Within ML-DFT-r2SCAN, the (110) face of orthorhombic Cd2CsI3Br2 (Cmcm, No. 63) is found to have an E_vac − E_VBM of 6.32 eV.